ML estimates for real and hypothetical materials (not calculations)

We ran ML-r²SCAN on tetragonal ordered SrGa0.5Al3.5 (P-4m2) and found that its enthalpy of formation is -0.3 eV per atom.